(11-20) TiMo(PO4)3 surface in No. 161, from the bulk band edges | ML-r2SCAN+U | ionization energy: 9.0 eV
(100) Mg2TiSi2O8 surface in No. 100, from the bulk band edges | ML-HSE06 | ionization energy: 8.8 eV
strontium chloride fluoride (SrClF) in No. 129, (103) facet, from the bulk band edges | ML-HSE06 | ionization energy: 7.8 eV
(001) Rb2K2GeO4 surface in No. 2, from the bulk band edges | ML-HSE06 | ionization energy: 3.4 eV
LaInTeO6 in P-1, (010) surface, from the bulk band edges | ML-r2SCAN | ionization energy: 7.0 eV
lithium metatitanate (Li2TiO3) in No. 15, (110) facet, from the bulk band edges | ML-HSE06 | ionization energy: 6.8 eV
(21-31) Ho2W3O12 surface in No. 167, from the bulk band edges | ML-HSE06 (remark: 4f levels left out) | ionization energy: 9.2 eV
indium oxide chloride (InOCl) in No. 59, (001) facet, from the bulk band edges | ML-HSE06 | ionization energy: 8.7 eV
MgGeTe in P21/c, (001) surface, from the bulk band edges | ML-r2SCAN | ionization energy: 4.8 eV
(0001) BaGa2As2O7 surface in No. 155, from the bulk band edges | ML-r2SCAN | ionization energy: 4.7 eV
(101) Sc2BrF5 surface in No. 123, from the bulk band edges | ML-r2SCAN | ionization energy: 8.0 eV
KLi2Nb9O24 in C2/c, (010) surface, from the bulk band edges | ML-r2SCAN | ionization energy: 7.1 eV
(101) CuCrSnS4 surface in No. 1, from the bulk band edges | ML-HSE06 | ionization energy: 6.0 eV
(102) RhSbS3 surface in No. 62, from the bulk band edges | ML-HSE06 | ionization energy: 5.5 eV
(001) C12H8Ag2NiN8 surface in No. 15, from the bulk band edges | ML-HSE06 | ionization energy: 6.5 eV
(010) LiBa4Mo2N7 surface in No. 13, from the bulk band edges | ML-r2SCAN | ionization energy: 2.5 eV
scandium orthovanadate (ScVO4) in No. 63, (001) facet, from the bulk band edges | ML-r2SCAN | ionization energy: 6.7 eV
Li2AgSiO4 in P42/m, (121) surface, from the bulk band edges | ML-r2SCAN | ionization energy: 6.1 eV
(010) ZnCrF7 surface in No. 74, from the bulk band edges | ML-r2SCAN+rVV10 | ionization energy: 9.1 eV
(110) Cd3MgSe4 surface in No. 215, from the bulk band edges | ML-r2SCAN | ionization energy: 6.2 eV
(10-11) Ca3GeC3 surface in No. 148, from the bulk band edges | ML-HSE06 | ionization energy: 2.8 eV
(321) Y2Nb2O7 surface in No. 109, from the bulk band edges | ML-HSE06 | ionization energy: 3.9 eV
Ca2CrTaO6 in C2/m, (100) surface, from the bulk band edges | ML-r2SCAN+U+rVV10 | ionization energy: 5.5 eV
K3AlP2 in P21/c, (001) surface, from the bulk band edges | ML-HSE06 | ionization energy: 2.6 eV